Surrogate-model predictions

## cubic Cu3Au (110)/tetragonal Pd4S (001)
ML-r2SCAN+rVV10 results
W_sep: 3.63 J/m2

## cubic LaH2 (111)/cubic ZrC (100)
ML-r2SCAN+rVV10 results
W_sep: 1.8 J/m2

## orthorhombic Zr3AlN (021)/cubic RuAl (100)
ML-r2SCAN+rVV10 results
W_sep: 6.07 J/m2

## trigonal TiTe2 (0001)/tetragonal SnO2 (110)
ML-r2SCAN+rVV10 results
remark: this method failed a lab check: work of separation
W_sep: 0.39 J/m2

## hexagonal Tb (0001)/trigonal Co2AlSi2 (01-11)
ML-r2SCAN+rVV10 results
W_sep: 3.38 J/m2

## Pm-3m KMgF3(110) on Fd-3m ZnAl2O4(110)
ML-r2SCAN+rVV10 results
W_sep: 2.1 J/m2

## cubic Ir (100)/B32 LiGa (111)
ML-r2SCAN+rVV10 results
W_sep: 3.53 J/m2

## cubic TiRu (111)/hexagonal MoP (0001)
ML-r2SCAN+rVV10 results
W_sep: 4.75 J/m2